crystal  symmetry  case  theory  remark  result
Co3PdO2  Pma2  (110) surface  ML-r²SCAN  -  surface energy 0.99 J/m²
Ra2ZrO4  I4/mmm  interstitial Cu  an ML model of the study of a defect (r2SCAN, against HSE06's band edges)  further charges may be stable  defect's formation energy in mid-gap, under the growth that favours it 2.35 eV
Li2MgCrRe2In6P12  Cmc21  -  ML-r²SCAN  -  mean lattice thermal conductivity with one isotope of each element at 300 K by the Boltzmann equation in r2SCAN 3.6 W/(m K)
LiSrAlN2  P21/c, no. 14  -  ML-r²SCAN  without LO-TO splitting  highest zone-center phonon frequency 712 cm⁻¹
CaCu10Al2  Fmmm  (110) surface  ML-r²SCAN  -  surface energy 1.47 J/m²
a-SiO2/(Tb,La)Ox/a-HfO2 (Tb:La = 75:25 in the interlayer)  -  -  ML-r²SCAN  a learned potential made the glass; this method failed a lab check; the HfO2 is largely crystalline  threshold shift -0.477 V
ZrPtGe(101) (Pnma) on top of AlGaN2(010) (Pmc21) [wurtzite (10-10)]  -  -  ML-r2SCAN+rVV10 with HSE06 band edges  this method failed a lab check  electron barrier 1.92 eV
Ti3O(0001) (P-31c) on top of Si(111) (Fd-3m)  -  -  ML-r2SCAN+rVV10 with HSE06 band edges  this method failed a lab check  electron barrier 0.35 eV